Surrogate-model predictions

orthorhombic nickel silicide NiSi (#62), V_Si-mediated N_Si diffusion, orthorhombic by surrogate r2SCAN meta-GGA => migration barrier 1.79 eV